Estimates for ideal, clean interfaces

Co₂MnSi(110) deposited on TiS₃(001) | ML-estimated r2SCAN+rVV10 (remark: this method failed a lab check: work of separation) | work of separation: 1.49 J/m²
LaCuO₃(11-20) deposited on Rh(110) | ML-estimated r2SCAN+rVV10 | work of separation: 2.97 J/m²
Im-3m V(100) on P4/mbm V3B2(100) | ML-estimated r2SCAN+rVV10 | work of separation: 5.72 J/m²
Nb₆C₅(021) deposited on KZnF₃(110) | ML-estimated r2SCAN+rVV10 (remark: this method failed a lab check: work of separation) | work of separation: 1.4 J/m²
YbHg(111) deposited on Ta₅N₆(0001) | ML-estimated r2SCAN+rVV10 | work of separation: 2.8 J/m²
Ag₂ZnSnS₄(001) deposited on Cs₂S(100) | ML-estimated r2SCAN+rVV10 | work of separation: 0.8 J/m²
Cm AlGa3N4(010) [wurtzite (11-20)] on C2/c LaNbO4(010) | ML-estimated r2SCAN+rVV10 | work of separation: 1.85 J/m²
Pn-3m Cu2O(110) on Fddd Ag2SeO4(011) | ML-estimated r2SCAN+rVV10 | work of separation: 1.56 J/m²
MgB₂(10-11) deposited on MoP(0001) | ML-estimated r2SCAN+rVV10 | work of separation: 4.72 J/m²
film of Pb(111) on ZnO(10−10) | ML-estimated r2SCAN+rVV10 (remark: this method failed a lab check: a work of adhesion's change between two substrates) | work of separation: 0.77 J/m²
CuSe₂(001) deposited on V₅Si₃(110) | ML-estimated r2SCAN+rVV10 | work of separation: 3.53 J/m²
Ag₂SiS₃(001) deposited on YPtSb(100) | ML-estimated r2SCAN+rVV10 | work of separation: 1.29 J/m²
Fd-3m LiGa(110) on Pnma Ni2Ge(001) | ML-estimated r2SCAN+rVV10 | work of separation: 2.77 J/m²
Cmcm HfGe2(001) on Cmcm La3TaO7(100) | ML-estimated r2SCAN+rVV10 (remark: this method failed a lab check: work of separation) | work of separation: 1.41 J/m²
Fd-3m Fe3O4(100) on R-3m Ti8C5(01-12) | ML-estimated r2SCAN+rVV10 | work of separation: 3.67 J/m²
Fm-3m NiSi2(111) on P2/c ZnWO4(110) | ML-estimated r2SCAN+rVV10 (remark: this method failed a lab check: work of separation) | work of separation: 1.36 J/m²
R-3m Ge4As2Te7(0001) on P-3m1 MgI2(0001) | ML-estimated r2SCAN+rVV10 | work of separation: 0.23 J/m²
PtAl(110) deposited on NiS(02-21) | ML-estimated r2SCAN+rVV10 | work of separation: 1.9 J/m²
Ti₃Al(0001) deposited on GaAs(110) | ML-estimated r2SCAN+rVV10 (remark: this method failed a lab check: work of separation) | work of separation: 2.41 J/m²
TaB₂(10-11) deposited on Li₃Sb(110) | ML-estimated r2SCAN+rVV10 (remark: this method failed a lab check: work of separation) | work of separation: 1.41 J/m²
BaSnO₃(110) deposited on SrCl₂(111) | ML-estimated r2SCAN+rVV10 | work of separation: 0.92 J/m²
Li₃Sb(100) deposited on MgO(100) | ML-estimated r2SCAN+rVV10 | work of separation: 0.74 J/m²
film of Au(111) on Zr-terminated SrZrO₃(010) | ML-estimated r2SCAN+rVV10 (remark: this method failed a lab check: a work of adhesion's change between two substrates) | work of separation: 0.96 J/m²
SrRuO₃(010) deposited on cubic ZnS(100) | ML-estimated r2SCAN+rVV10 (remark: this method failed a lab check: work of separation) | work of separation: 1.62 J/m²
Al(100) deposited on MnTe(10-10) | ML-estimated r2SCAN+rVV10 (remark: this method failed a lab check: work of separation) | work of separation: 0.63 J/m²
V₃Sn(100) deposited on Be(0001) | ML-estimated r2SCAN+rVV10 | work of separation: 2.88 J/m²
Ni₃N(0001) deposited on PdSb₂(111) | ML-estimated r2SCAN+rVV10 | work of separation: 2.82 J/m²
Fm-3m CdF2(111) on R-3 CrGeTe3(0001) | ML-estimated r2SCAN+rVV10 | work of separation: 0.45 J/m²
TaB₂(10-12) deposited on Zn₂SnO₄(001) [spinel (100)] | ML-estimated r2SCAN+rVV10 (remark: this method failed a lab check: work of separation) | work of separation: 2.99 J/m²
P4/mmm BaNb4O6(001) on Fm-3m InTe(110) | ML-estimated r2SCAN+rVV10 | work of separation: 0.92 J/m²
MgCu₂(111) deposited on PbF₂(111) | ML-estimated r2SCAN+rVV10 (remark: this method failed a lab check: work of separation) | work of separation: 1.03 J/m²
AgLaOS(001) deposited on Cs₂Se₃(010) | ML-estimated r2SCAN+rVV10 | work of separation: 0.91 J/m²